# Values estimated by a neural network for possibly hypothetical materials

ML-DFT-r2SCAN run on amorphous hafnium oxide/Ir3W interface (remark: a learned potential made the glass; this method failed a lab check) finished: effective work function = 4.53 eV
ML-DFT-r2SCAN run on Zn on amorphous Al2O3 (remark: a learned potential made the glass; this method failed a lab check) finished: effective work function = 3.88 eV
ML-DFT-r2SCAN run on amorphous zirconia/MgZn interface (remark: a learned potential made the glass; this method failed a lab check) finished: effective work function = 3.53 eV
ML-DFT-r2SCAN run on Co3Si on amorphous ZrO2 (remark: a learned potential made the glass; this method failed a lab check) finished: effective work function = 4.33 eV
ML-DFT-r2SCAN run on amorphous silica/crystalline WBaC2 interface (remark: a learned potential made the glass; this method failed a lab check) finished: effective work function = 3.07 eV
ML-DFT-r2SCAN run on amorphous zirconia/Be3Tl interface, interfacial oxygen 7 nm⁻² (remark: a learned potential made the glass; this method failed a lab check) finished: effective work function = 3.75 eV
ML-DFT-r2SCAN run on amorphous alumina/Ba3Ag interface (remark: a learned potential made the glass; this method failed a lab check) finished: effective work function = 3.26 eV
ML-DFT-r2SCAN run on amorphous hafnium oxide/Y3Be interface (remark: a learned potential made the glass; this method failed a lab check) finished: effective work function = 3.30 eV
ML-DFT-r2SCAN run on crystalline Mo3ZrN4 on amorphous SiO2 (remark: a learned potential made the glass; this method failed a lab check) finished: effective work function = 3.50 eV
ML-DFT-r2SCAN run on amorphous zirconia/MnZr interface, interfacial oxygen 4.5 nm⁻² (remark: a learned potential made the glass; this method failed a lab check) finished: effective work function = 3.64 eV
ML-DFT-r2SCAN run on crystalline TaC on amorphous HfSiO4 (remark: a learned potential made the glass; this method failed a lab check) finished: effective work function = 4.24 eV
ML-DFT-r2SCAN run on amorphous alumina/V3Bi interface, interfacial oxygen 7 nm⁻² (remark: a learned potential made the glass; this method failed a lab check) finished: effective work function = 4.65 eV
ML-DFT-r2SCAN run on amorphous zirconia/crystalline Ta3Be interface, interfacial oxygen 7 nm⁻² (remark: a learned potential made the glass; this method failed a lab check) finished: effective work function = 3.81 eV
ML-DFT-r2SCAN run on amorphous hafnium silicate/Ru3Ca interface (remark: a learned potential made the glass; this method failed a lab check) finished: effective work function = 3.71 eV
ML-DFT-r2SCAN run on crystalline NiW on amorphous HfO2 with 7 O/nm² between them (remark: a learned potential made the glass; this method failed a lab check) finished: effective work function = 4.76 eV
ML-DFT-r2SCAN run on amorphous hafnium oxide/HfSn interface (remark: a learned potential made the glass; this method failed a lab check) finished: effective work function = 3.62 eV
ML-DFT-r2SCAN run on Al3Pt on amorphous HfO2 (remark: a learned potential made the glass; this method failed a lab check) finished: effective work function = 3.46 eV
ML-DFT-r2SCAN run on TaPt on amorphous HfO2 (remark: a learned potential made the glass; this method failed a lab check) finished: effective work function = 4.03 eV
ML-DFT-r2SCAN run on amorphous hafnium silicate/Sb3Pd interface, interfacial oxygen 7 nm⁻² (remark: a learned potential made the glass; this method failed a lab check) finished: effective work function = 5.42 eV
ML-DFT-r2SCAN run on VBe on amorphous ZrO2 (remark: a learned potential made the glass; this method failed a lab check) finished: effective work function = 3.94 eV
ML-DFT-r2SCAN run on amorphous hafnium oxide/crystalline Nb3HfC4 interface, interfacial oxygen 2 nm⁻² (remark: a learned potential made the glass; this method failed a lab check) finished: effective work function = 5.03 eV
ML-DFT-r2SCAN run on amorphous silica/Ir3Cr interface (remark: a learned potential made the glass; this method failed a lab check) finished: effective work function = 4.71 eV
ML-DFT-r2SCAN run on BaSb on amorphous ZrO2 with 4.5 O/nm² between them (remark: a learned potential made the glass; this method failed a lab check) finished: effective work function = 4.00 eV
ML-DFT-r2SCAN run on amorphous zirconia/crystalline aluminum interface, interfacial oxygen 4.5 nm⁻² (remark: a learned potential made the glass; this method failed a lab check) finished: effective work function = 3.53 eV